Estimated by a model fitted to DFT

| Compound | Functional | Remark | Ideal work of separation [J/m2] |
|---|---|---|---|
| film of Y2C(10-14) (R-3m) on Cs2SnCl6(100) (Fm-3m) | ML-r2SCAN+rVV10 | this method failed a lab check: work of separation | 1.56 |